1. Cr3Fe2Ni2AsO15 (010) surface (Pnn2): ML-r²SCAN+U ionization energy 7.11 eV
2. Ga2TeS2 (110) surface (Cc): ML-DFT (r2SCAN) ionization energy 5.89 eV
3. Y6TmRhO12 (110) surface (Cc): ML-r²SCAN+rVV10 (remark: 4f levels left out) ionization energy 3.87 eV
4. copper niobate (001) surface (P21/c): ML-DFT (r2SCAN) ionization energy 7.37 eV